CsTl2ZnF5(110) surface (space group I4/mcm); ML-r²SCAN+D4; surface energy σ 0.26 J m-2